# A fitted model's guesses for real and hypothetical materials

Crystal	Symmetry	Case	Method	Remark	Valence band maximum below the vacuum level [eV]
AgGaMg$_{2}$Se$_{3}$S(01$\bar{2}$) surface	P1	-	ML-r2SCAN	-	6.00
Ba2SiSb4	I-42d	(001) surface	ML-r2SCAN+rVV10	-	3.94
Mo$_{5}$O$_{14}$F$_{2}$(001) surface	P2$_{1}$	-	ML-r2SCAN+rVV10	-	8.71
Ba$_{2}$BSbO$_{6}$(111) surface	C2/m	-	ML-r2SCAN+rVV10	-	5.39
InBrF2	P21/m	(001) surface	ML-r2SCAN	-	7.86
TeSc$_{2}$O$_{6}$(111) surface	C2/c	-	ML-r2SCAN	-	7.29
SnPrNaSe$_{3}$(110) surface	Imm2	-	ML-r2SCAN+rVV10	4f levels left out	4.62
strontium magnesium molybdenum oxide (Sr$_{2}$MgMoO$_{6}$)	I4/m	(100) surface	ML-r2SCAN	-	5.87
TaAg$_{3}$Te$_{2}$Se$_{2}$(221) surface	Cmm2	-	ML-r2SCAN+rVV10	-	4.88
Ti$_{5}$PtO$_{12}$(021) surface	F222	-	ML-r2SCAN	-	7.00
Hg$_{3}$Rb$_{2}$Se$_{2}$S$_{2}$(10$\bar{1}$) surface	P2$_{1}$	-	ML-r2SCAN+rVV10	-	4.84
TiGa$_{2}$O$_{5}$(110) surface	Cmcm	-	ML-r2SCAN	-	7.09
Ga3In8IrO18	P21/m	(100) surface	ML-r2SCAN	-	4.92
TaDy$_{3}$O$_{7}$(310) surface	C222$_{1}$	-	ML-r2SCAN	4f levels left out	6.26
CaSb$_{2}$O$_{4}$(100) surface	C2/m	-	ML-r2SCAN	-	5.32
Ca3Ag2Cl8	R-3m	(01-12) surface	ML-r2SCAN	-	6.78
Pb$_{2}$GeO$_{5}$(10$\bar{1}$) surface	P2$_{1}$/c	-	ML-r2SCAN	-	6.41
HgCu$_{8}$Ba$_{2}$Sb$_{2}$P$_{20}$(11$\bar{1}$) surface	P1	-	ML-r2SCAN+rVV10	-	4.39
Ba2InPN4	P21	(10-1) surface	ML-r2SCAN	-	2.12
CsRb2As	Fm-3m	(110) surface	ML-r2SCAN	-	1.81
ThAg$_{2}$Br$_{8}$(001) surface	C2/m	-	ML-r2SCAN+rVV10	-	7.16
SrIrO4	I41/a	(101) surface	ML-r2SCAN	-	5.10
GdYO$_{3}$(121) surface	Pnma	-	ML-r2SCAN+U+rVV10	-	5.97
SnZnLu$_{2}$BaO$_{7}$(100) surface	Fd$\bar{3}$m	-	ML-r2SCAN+rVV10	-	4.63
Ge2TeSe	P21/m	(001) surface	ML-r2SCAN+rVV10	-	4.57
RaGeO$_{3}$(0001) surface	R$\bar{3}$	-	ML-r2SCAN	-	3.12
CaC$_{4}$H$_{2}$O$_{4}$·2H$_{2}$O(100) surface	Cc	-	ML-r2SCAN+rVV10	-	6.34
SrAl12O19	P63/mmc	(21-30) surface	ML-r2SCAN	-	5.34
P$_{2}$Te$_{2}$O$_{7}$(11$\bar{1}$) surface	C2/c	-	ML-r2SCAN+rVV10	-	6.92
Ti$_{4}$Sr$_{3}$BaO$_{12}$(107) surface	I4mm	-	ML-r2SCAN	-	6.15
CdGdCsS$_{3}$(170) surface	Cmcm	-	ML-r2SCAN+rVV10	-	4.88
CuN$_{3}$F$_{2}$(001) surface	P$\bar{1}$	-	ML-r2SCAN+rVV10	-	6.71